## HfHo2O5 [No. 15]
ML-r²SCAN results
Debye characteristic temperature from the first moment of the phonon spectrum: 612 K

## GaCsFrP3O10 [No. 5]
ML-r²SCAN results
Debye characteristic temperature from the first moment of the phonon spectrum: 897 K

## Ir7CoGa8In14Be4 [No. 129]
ML-r²SCAN results
Debye characteristic temperature from the first moment of the phonon spectrum: 306 K

## TlAlNa2Te2S2 [No. 2]
ML-r²SCAN results
Debye characteristic temperature from the first moment of the phonon spectrum: 297 K

## Mg2Ba2As3 [No. 12]
ML-r²SCAN results
Debye characteristic temperature from the first moment of the phonon spectrum: 279 K

## ordered K0.75Li0.25Si [No. 62]
ML-r²SCAN results
Debye characteristic temperature from the first moment of the phonon spectrum: 372 K

## Am2Si2Br7F7 [P-1]
ML-r²SCAN results
Debye characteristic temperature from the first moment of the phonon spectrum: 446 K

## PtCaSr2O6 [No. 14]
ML-r²SCAN results
Debye characteristic temperature from the first moment of the phonon spectrum: 574 K